Surrogate-model predictions

With ML-estimated HSE06, we obtain for substitutional S on the O sublattice paired with a H atom at an interstitial site in tetragonal rutile SnO2 a binding energy (positive if they attract) (S_O(0) + H_i(+1) → S_O–H_i(+1)) of 0.16 eV. Calculations on P substituting for Si with the Ga-on-O substitution as its nearest neighbour in α-quartz SiO2 (space group P3221) with surrogate HSE06 yield a fixed-charge binding energy for Ga_O(-1) + P_Si(-1) → Ga_O–P_Si(-2) of 1.18 eV. Calculations on the -1 state of vacancy-assisted As on C sites (with V_C) in C (diamond-cubic) with estimated HSE06 yield a migration energy of 8.65 eV. Calculations on substitutional N on the Te site adjacent to F on the Te sublattice in zinc-blende ZnTe with surrogate HSE06 yield a charge-neutral pair binding energy of 2.35 eV. With ML-HSE06, we obtain for a N vacancy paired with a missing N atom in wurtzite AlN a reaction energy gain for v_N(-1) + v_N(0) → v_N–v_N(-1) of 1.25 eV. Calculations on a nickel interstitial beside interstitial nitrogen in bixbyite In2O3 with ML-HSE06 (remark: shallow levels aren't counted) yield a thermodynamic +3/+2 level above the valence band of 1.07 eV. With surrogate HSE06, we obtain for an interstitial H atom as a nearest neighbour of interstitial Fe in m-HfO2 (remark: shallow levels aren't counted) an energy of the +3/+2 transition above the valence band top of 2.19 eV. Calculations on Sr_Au with a neighbouring V_Au in fcc Au with ML-estimated r2SCAN yield a rate-limiting migration barrier of 1.5 eV. With ML-predicted r2SCAN, we obtain for Ge migration by the vacancy mechanism in TiC (space group Fm-3m) (rock-salt, on Ti's site, paired with a vacancy of Ti) a hopping barrier for long-range diffusion of 4.81 eV. With ML-HSE06, we obtain for a nearest-neighbor pair of substitutional Zn on the Hf sublattice and I at an O site in HfSiO4 (space group I41/amd) (remark: shallow levels aren't counted) a +3/+1 thermodynamic level below the CBM of 6.8 eV. With ML-estimated HSE06, we obtain for In at a site normally held by Ga directly beside the Al-on-Ga substitution in zinc-blende GaP (space group F-43m) a binding energy (positive if they attract) (between neutral defects) of 0.02 eV. With ML-predicted r2SCAN, we obtain for germanium migration by the interstitial mechanism in AlAs (space group F-43m) (zinc-blende, charge 0) a kinetic barrier to long-range diffusion of 0.96 eV. Calculations on a complex of Nb on the Al site and a Ni_i interstitial in sapphire (Al2O3) with ML-estimated HSE06 (remark: shallow levels aren't counted) yield a E_C − ε(+5/+4) of 7.95 eV. With ML-predicted HSE06, we obtain for one Zr atom in place of a host Ga atom paired with the Sn-on-Ga substitution at nearest-neighbour distance in wurtzite GaN a reaction energy gain for Sn_Ga(+1) + Zr_Ga(+1) → Sn_Ga–Zr_Ga(+2) of -0.45 eV. Calculations on the O-on-C substitution directly beside one Br atom in place of a host Si atom in 4H-SiC (space group P63mc) with estimated HSE06 yield a pair binding energy (Br_Si(+1) + O_C(+2) → Br_Si–O_C(+3)) of 0.4 eV. Calculations on an extra, interstitial iron atom beside antimony on the germanium site in α-quartz GeO2 with ML-predicted HSE06 yield a binding energy of the complex formed via Sb_Ge(+1) + Fe_i(+1) → Sb_Ge–Fe_i(+2) of -0.82 eV. Calculations on the W_Zr-H_i pair in monoclinic ZrO2 with estimated HSE06 (remark: shallow levels aren't counted) yield a ε(-1/-2) referenced to the valence band edge of 4.95 eV. With ML-HSE, we obtain for the complex formed by substitutional In and substitutional vanadium in Ge a binding energy (positive if they attract) (In_Ge(-1) + vanadium_Ge(+1) → In_Ge–vanadium_Ge(0)) of 0.65 eV. With ML-estimated HSE06, we obtain for an interstitial Na atom and a single Ga interstitial side by side in β-Ga2O3 an energy gain upon Ga_i(+3) + Na_i(+1) → Ga_i–Na_i(+4) of -0.87 eV. Calculations on interstitially diffusing F [-1] in rutile TiO2 with estimated HSE06 yield a migration barrier of 0.61 eV. Calculations on the Sb_Si substitutional defect next to C at a site normally held by N in β-Si3N4 with surrogate HSE06 yield a neutral binding energy of 3.59 eV. With ML-predicted HSE06, we obtain for a Sr_Ti substitution beside a Ga atom occupying a Ti site in tetragonal SrTiO3 (remark: shallow levels aren't counted) a +1/0 charge-state transition energy above the VBM of 0.58 eV. With surrogate HSE06, we obtain for a complex of a Sn_La substitution and Y at a La site in rhombohedral LaAlO3 a binding energy of the pair in charge state -1 of 0.02 eV. With ML-HSE06, we obtain for interstitial N next to interstitial vanadium (V, which isn't a vacancy) in diamond cubic Si (space group Fd-3m) an E_b for (N_i–vanadium_i)^• formed from N_i^× + vanadium_i^• (> 0 is attractive) of 2.13 eV. With surrogate HSE06, we obtain for a complex of Ge on the Ga site and P on the Ga site in CuAu-I ordered InGaAs2 (space group P-4m2) (an ordered alloy) a complex binding energy for total charge +3 of -0.54 eV. With surrogate HSE06, we obtain for the In_Mo-Li_i pair in 2H-MoS2 a binding energy (positive if they attract) (Fermi level at mid-gap) of 0.83 eV. Calculations on Ta migration by the interstitial mechanism in SnO (space group P4/nmm) (tetragonal, charge +3) with ML-predicted r2SCAN yield a long-range migration barrier of 1.21 eV. With estimated HSE06, we obtain for a nearest-neighbor pair of a N interstitial and Fe in place of one Zr atom in Hf0.5Zr0.5O2 in hafnia's polar orthorhombic form, with Hf and Zr in alternate (001) planes a binding energy (positive if they attract) (Fermi level at mid-gap) of 0.4 eV. With estimated HSE06, we obtain for a complex of Cu on the B site and an extra, interstitial Be atom in cubic BN a binding energy of the neutral pair of 8.12 eV. With estimated HSE06, we obtain for the first-neighbour pair formed by As at a site normally held by In and the Zr_In substitutional defect in zinc-blende InP a binding energy (positive if they attract) (As_In(+2) + Zr_In(+1) → As_In–Zr_In(+3)) of -0.51 eV. Calculations on the O vacancy next to the Hf-on-Zn substitution in crystalline InGaZnO4, with Ga and Zn ordered in rows with ML-estimated HSE06 yield a pair binding energy at total charge +4 of -1.24 eV. Calculations on substitutional Ag on the Ge sublattice paired with a Mn atom at an interstitial site in SiGe, ordered as zinc blende (the real alloy is random) with ML-predicted HSE06 yield a binding energy with the Fermi level at the conduction band's bottom of 1.16 eV.